# Estimates from a network trained on simulations for possibly hypothetical materials (not simulated directly)

formula; space group; case; method; result
Ti3MnZn3Cr2As6O29; P1; -; ML-r2SCAN+U; hole effective mass mp* 15.8 m_0
Ta3ZrLaO11; C2221, #20; carriers: holes; ML-HSE06 with spin-orbit coupling where it matters, averaged at 300 K, over all directions; HSE06 mean hole effective mass mh* 2.58 m_0
Ca3W2O3N4; Cmc21; -; ML-r2SCAN meta-GGA; hole effective mass mp* 1.81 m_0
ZnGaAlTe4; I-4; -; ML-r2SCAN+rVV10; hole effective mass mp* 0.53 m_0
Er2BaSe4; Pnma, #62; -; ML-r2SCAN+rVV10; hole effective mass mp* 0.72 m_0
Na4Sc3InS8; R-3m; -; ML-r2SCAN meta-GGA; hole effective mass mp* 0.95 m_0
C12H20S6; I41/a, #88; -; ML-r2SCAN+rVV10; hole effective mass mp* 6.8 m_0
MgBi2Te4; R-3m, #166; -; ML-r2SCAN meta-GGA; hole effective mass mp* 0.51 m_0
Sn2OsNiTa2; I-42d, #122; -; ML-r2SCAN meta-GGA; hole effective mass mp* 0.94 m_0
Ca3P2; C2/m; -; ML-r2SCAN meta-GGA; hole effective mass mp* 1.24 m_0
K3SmBr6; R-3; -; ML-r2SCAN+rVV10; hole effective mass mp* 9.1 m_0
ZnHfGe4O11; P-1, #2; -; ML-r2SCAN meta-GGA; hole effective mass mp* 4.2 m_0